# Learned estimates of DFT results for possibly hypothetical materials (not calculations)

Within ML-r²SCAN, the (011) facet of Zr5CN4 [#71] is found to have a work function of 2.7 eV.